Estimated by a model fitted to DFT

LuMg (100)/TiRu (111) stack by ML-r2SCAN+rVV10 => work of separation 4.44 J m-2
P63mc AlN(10-10) on C2/c LuNbO4(110) by ML-r2SCAN+rVV10 => work of separation 2.05 J m-2